Bi2InK2Rb (P-1), Sr_Rb center, growth conditions most conducive to defect formation by ML-r²SCAN with HSE06 band edges (remark: further charges may be stable) => defect formation energy E^f for a mid-gap Fermi level 0.10 eV